Estimates for ideal, clean interfaces

1. Ca (001) on top of SiO2 (101) (α-cristobalite type): ML-r2SCAN+rVV10 (remark: this method failed a lab check: a work of adhesion's change between two substrates) ideal work of separation 0.6 J/m2